cubic Ba2CuUO6(110) surface (Fm-3m), from the bulk band edges
functional: ML-HSE06 hybrid DFT
IP: 6.7 eV

AgAlS2 (R3m), (11-20) surface, from the bulk band edges
functional: ML-HSE06 hybrid DFT
IP: 6.4 eV